Sb₂H₁₇C₁₁SeO₄ (Cc)
functional: ML-r2SCAN+rVV10
hole effective mass: 7.5 m_e

ZnP2 (P21/c), Ge on P's site
functional: ML-HSE06
remark: further charges may be stable
(0/1−) thermodynamic transition level above the valence band edge: 0.87 eV

Sc4Ag2O7 (P6322), at 300 K
functional: ML-r2SCAN
lattice thermal conductivity without isotope scattering: 4.6 W m-1 K-1

Rh₆Ta₇B₈ (P6/m)
functional: ML-r2SCAN
formation energy per atom: -0.71 eV atom⁻¹

La5In4Al (P4/mmm)
functional: ML-r2SCAN
B_0: 50.1 GPa

TaHOS (R3m)
functional: ML-r2SCAN+rVV10
formation energy per atom: -1.60 eV atom⁻¹

glassy Nb–Y–O (25.8 at.% Nb, 3.9 at.% Y and 70.3 at.% O)
functional: ML-r2SCAN with HSE06's shift
remark: a learned potential made the glass; this method failed a lab check
estimated optical gap E_opt from Tauc extrapolation: 4.22 eV

IrGeTe (Pbca), Te vacancy, in the growth that favours it most
functional: ML-r2SCAN with HSE06 band edges
remark: further charges may be stable
defect formation energy at mid-gap: 2.84 eV

diamond(110) covered by VSb₂
functional: ML-r2SCAN
interfacial energy per unit area (γ_int): 3.88 J/m2

Rb6Y12Nb2Se23 (Cm)
functional: ML-r2SCAN
modulus of elasticity in shear: 22.3 GPa

Ti₂FrBr₇ (P2₁/m)
functional: ML-r2SCAN+rVV10
formation energy per atom: -1.61 eV atom⁻¹

Sc₆BeGa₆Co₂Si₃Ir₁₂ (R3m)
functional: ML-r2SCAN
estimated VBM–CBM gap: 0.00 eV

Pt3Pd2S (P63/mmc)
functional: ML-r2SCAN
ω_p: 4.17 eV

W₅VY₃₆O₇₂ (P1̄), migration of the Y interstitial, path: the easiest
functional: ML-r2SCAN on a learned potential's paths
E_m: 1.90 eV

Hf(0001) on NaTaO3(120) (orthorhombic perovskite structure)
functional: ML-r2SCAN+rVV10
remark: this method failed a lab check
ideal work of separation: 2.10 J/m2

GaP(110) [F4̄3m]/TlH₃(011̄2) [R3̄], lattice match 3
functional: ML-r2SCAN+rVV10 with HSE06 band edges
valence-band offset (GaP minus TlH₃): 0.76 eV

magnesium pyroarsenate (Mg₂As₂O₇) (P2₁)
functional: ML-r2SCANh
high-frequency relative permittivity: 2.80

Ca4IrGa (C2/c), (201) surface
functional: ML-r2SCAN
γ_surf: 0.64 J/m2

WTi₂MgO₈ (P3)
functional: ML-r2SCAN, quasi-harmonic to first order
direction-averaged linear expansion coefficient α_L(300 K) computed with the r2SCAN functional: 7.7 ×10⁻⁶ K⁻¹

HoAuSn(110) [F4̄3m]/HfSiO₄(100) [I4₁/amd]
functional: ML-r2SCAN+rVV10 with HSE06 band edges
remark: 4f levels left out
valence-band offset (HoAuSn minus HfSiO₄): 5.14 eV

Al₂Cu₂LaSr₃O₁₀ (P2₁)
functional: ML-r2SCAN
B_0: 121 GPa

V₄Ti₂C₃P₃ (C2/c), (010) face
functional: ML-RPBE
RPBE-calculated adsorption energy E_ads for OH: -0.83 eV

ZnSiS (Pmn2₁), (010) face
functional: an ML model of the study of adsorption in HSE06 (starting from r2SCAN's structures)
H adsorption energy (HSE06): 1.29 eV

Ge₃SbO₈ (Immm), (001) face
functional: ML-r2SCAN
work function φ: 5.27 eV